6H-Ba<sub>3</sub>FeIr<sub>2</sub>O<sub>9</sub> by ML-r²SCAN+U → bare conduction-electron plasma energy E<sub>p</sub> 0.93 eV
cubic Ag<sub>3</sub>NbTe<sub>4</sub> [P-43m, #215] by ML-r²SCAN+rVV10 and r²SCAN → highest piezoelectric d constant for shear deformation 12.2 pC/N
triclinic Sr<sub>2</sub>Li<sub>4</sub>GaAl<sub>3</sub> [P-1, #2] by ML-DFT (r2SCAN) → R at the reflectance dip 46.2 %
rhombohedral Pb<sub>3</sub>CdRu<sub>4</sub>O<sub>14</sub> [R-3m, #166] by ML-DFT (r2SCAN) → absolute value of the spin polarization at E<sub>F</sub> 1.4 %